Estimates from a network trained on simulations for known or invented materials (not simulated directly).

Calculations on Sr3W2O7 (I4/mmm) with ML-DFT (r2SCAN) yield a shear modulus of 76 GPa.
With ML-RPBE, we obtain for CrTe₂(201̄) surface (C2/m) a H adsorption energy (RPBE) of 0.48 eV.
Calculations on hafnium silicate covered by Mo₃Sn with ML-DFT (r2SCAN) (remark: a learned potential made the glass; this method failed a lab check) yield a Φm,eff of 4.37 eV.
Calculations on V-terminated trivanadium silicide (001) covered by rhenium(0001) with ML-r2SCAN+rVV10 (remark: this method failed a lab check) yield a work of separation W_sep of 4.87 J/m^2.
Calculations on β-Al₁.₂₅In₀.₂₅Ga₀.₅O₃/β-Ga₁.₇₅Al₀.₂₅O₃, (2̄01) orientation, at the in-plane lattice constant of β-Al₀.₅In₀.₂₅Ga₁.₂₅O₃ with an ML model of a dielectric-dependent hybrid + SOC (remark: this method failed a lab check) yield a band offset VBM(β-Al₁.₂₅In₀.₂₅Ga₀.₅O₃) − VBM(β-Al₀.₂₅Ga₁.₇₅O₃) of -0.12 eV.
With ML-r2SCAN with HSE06's shift, we obtain for amorphous calcium aluminum silicon oxynitride (Al/(Ca+Al+Si) = 0.31, Si/(Ca+Al+Si) = 0.28, N/(N+O) = 0.08) (remark: a learned potential made the glass; this method failed a lab check) an estimated Tauc gap of 5.42 eV.
With ML-r2SCAN+rVV10, we obtain for P3121 BeF2(10-10) on F-43m BAs(110) (remark: this method failed a lab check) a work of separation W_sep of 0.87 J/m^2.
With ML-r2SCAN+rVV10, we obtain for KNaCeBr₆ (P4₂nm) (absolute temperature 300 K) a κL (isotopically pure) of 0.41 W/(m·K).
With ML-hybrid DFT (HSE06), we obtain for Ba₄IrO₇ (C2) an electronic part of the relative permittivity (εel) of 4.49.
Calculations on interstitial hydrogen (Hᵢ) in CuGaO₂ (R3̄m) with ML-hybrid DFT (HSE06) (remark: further charges may be stable) yield an E(0/1-) - E_VBM of 2.13 eV.
Calculations on zinc selenide (001) with a tantalum diboride overlayer with ML-DFT (r2SCAN) yield a specific interfacial energy of 1.05 J/m^2.
With ML-hybrid DFT (HSE06), we obtain for Sr3GaSb3 (Cmce) an estimated Eg of 0.57 eV.
Calculations on SrNdBi₅Au (P4/nmm) with ML-r2SCAN+rVV10 yield a plasma energy of 5.09 eV.
Calculations on Sb on S's site in Cu3PS4 (Pmn21) (in the growth that favours it most) with ML-r2SCAN with HSE06 band edges (remark: further charges may be stable) yield a midgap formation energy of 1.78 eV.
With ML-hybrid DFT (HSE06), we obtain for Ba₂As₆O₁₁ (P1) an electronic part of the relative permittivity (εel) of 3.40.
Calculations on Ge₅TeS₄ (C2/m) with ML-HSEsol yield an estimated Eg of 0.10 eV.
With ML-DFT (r2SCAN), we obtain for amorphous Si96Sc4 oxide (remark: a learned potential made the glass) an estimated gap with tail states of 5.15 eV.
With ML-r2SCAN+rVV10 with HSE06 band edges, we obtain for Al3Sc(111) on Sc2Si2O7(111) (thortveitite structure) a Schottky barrier to the conduction band of 1.71 eV.
Calculations on a-Ti₀.₇₄Zr₀.₁₄Hf₀.₁₂O₂ with ML-r2SCAN+rVV10 (remark: a learned potential made the glass) yield a mass density of 4.92 g/cm^3.
Calculations on Ca₂Y₅Sc₃Te₉Se₅ (Fddd) with ML-r2SCAN+rVV10 (remark: without LO-TO splitting) yield a highest optical phonon frequency at Γ of 252 cm-1.
Calculations on the (101) surface of Ca2Pt4AlGa3 (P-4m2) with ML-DFT (r2SCAN) yield a γ_surf of 1.19 J/m^2.
With ML-hybrid DFT (HSE06), we obtain for CsInI₄ (P2₁/c) an estimated Eg of 3.29 eV.
With an ML model of the study of a defect (r2SCAN, against HSE06's band edges), we obtain for a gallium dopant on a germanium site (GaGe) in Ti₃GeO₈ (C222) (remark: further charges may be stable) a defect formation energy at mid-gap under the most favorable growth conditions of 0.58 eV.
With ML-hybrid DFT (HSE06), we obtain for a fluorine vacancy defect (VF) in SrScF₅ (C2/c) (remark: further charges may be stable) an E(0/1-) - E_VBM of 8.41 eV.
With ML-r2SCAN with HSE06 band edges, we obtain for Cd₂SeTe(110) with a Zr₃Au overlayer (remark: this method failed a lab check) a Schottky barrier to the conduction band of -0.34 eV.
With ML-r2SCAN with HSE06's shift, we obtain for amorphous silicon scandium zinc oxynitride (Sc/(Si+Sc+Zn) = 0.38, Zn/(Si+Sc+Zn) = 0.19, N/(N+O) = 0.06) (remark: a learned potential made the glass; this method failed a lab check) an estimated Tauc gap of 5.20 eV.
With ML-HSEsol, we obtain for CdTiAs₂ (I4̄2d) an electronic part of the relative permittivity (εel) of 12.0.
With ML-DFT (r2SCAN), we obtain for OsIr₅ (I4/mcm) a plasma energy of 8.06 eV.
With ML-DFT (r2SCAN), we obtain for the (01-18) surface of Li6US6 (R-3m) an E_vac − E_VBM of 5.49 eV.
With ML-DFT (r2SCAN), we obtain for a neutral boron vacancy defect (VB) in B₄N (Cm) (B-rich growth conditions) a ΔEf of 2.32 eV.
Calculations on a-Ge₀.₀₆Sb₀.₀₈Se₀.₈₆ with ML-r2SCAN+rVV10 (remark: a learned potential made the glass) yield an elastic modulus (E) of 13.3 GPa.
Calculations on aluminum nitride (0001) with a La₅Si₃ overlayer with ML-DFT (r2SCAN) yield a specific interfacial energy of 1.49 J/m^2.